Estimated by a model fitted to DFT

The vanadium interstitial adjacent to Ga replacing Mg in rock salt magnesium monoxide was studied in estimated DFT-HSE06 (remark: shallow levels aren't counted), where its (-1/0) defect level above the top of the valence band equals 6.05 eV. A complex of As substituting for Ga and a Nb atom occupying a Ga site in zinc-blende GaAs was studied in ML-estimated HSE06, where its binding energy in the neutral charge state equals 0.33 eV. Within ML-predicted HSE06, the nearest-neighbour configuration of Hf at a site normally held by In and the N_i defect in CuAu-type InGaAs2 (an ordered alloy) is found to have a neutral complex dissociation energy of 1.04 eV. The P-on-Zr substitution adjacent to the N_i defect in monoclinic ZrO2 (P21/c) was studied in ML-estimated HSE06 (remark: shallow levels aren't counted), where its +2/0 charge-state transition energy above the VBM equals 2.37 eV. As replacing an Al atom paired with interstitial O in α-Al2O3 was studied in ML-HSE06 (remark: shallow levels aren't counted), where its 0/-2 ionization level above the VBM equals 4.85 eV. Within ML-estimated HSE06, the As_Si-Li_i complex in 4H-SiC is found to have a binding energy (positive if they attract) (As_Si(+1) + Li_i(-1) → As_Si–Li_i(0)) of 0.98 eV. Hf at a site normally held by Ga and interstitial N on neighbouring sites in wurtzite GaN was studied in estimated HSE06, where its binding energy of the complex formed via Hf_Ga(+1) + N_i(-1) → Hf_Ga–N_i(0) equals 1.47 eV. Mn atom at an interstitial site, q = +2 in LaAlO3 (R-3c) (rhombohedral) was studied in ML-predicted HSE06, where its rate-limiting migration barrier equals 1.67 eV. The Ga_Zn-Ti_Zn pair in zinc-blende ZnTe was studied in estimated HSE06, where its neutral binding energy equals 0.49 eV. Within surrogate HSE06, a complex of the Fe_i defect and S on the O sublattice at nearest-neighbour separation in bixbyite In2O3 (remark: shallow levels aren't counted) is found to have a depth of the +4/+2 level below the CBM of 1.59 eV. An interstitial Be atom paired with the V_N defect at nearest-neighbour distance in β-Si3N4 was studied in estimated HSE06, where its fixed-charge binding energy for v_N(+1) + Be_i(+2) → v_N–Be_i(+3) equals -0.7 eV. S_F + V_F complex carrying total charge 0 in YF3 (Pnma) (orthorhombic) was studied in ML-predicted HSE06, where its migration barrier equals 1.15 eV.